According to ML-r2SCAN+rVV10 with HSE06 band edges, Td-MoTe₂/single-layer tin selenide (remark: this method failed a lab check) has an electron barrier of 1.36 eV. At the ML-r2SCAN+rVV10 with HSE06 band edges level, monolayer ZrS2 on Pd(111) (remark: this method failed a lab check) shows an electron barrier of 0.62 eV. At the ML-r2SCAN+rVV10 with HSE06 band edges level, monolayer PbI2 on Ta2Se (remark: this method failed a lab check) shows an electron barrier of -0.31 eV. At the ML-r2SCAN+rVV10 with HSE06 band edges level, titanium disulfide/single-layer lead iodide (remark: this method failed a lab check) shows an electron barrier of 1.69 eV.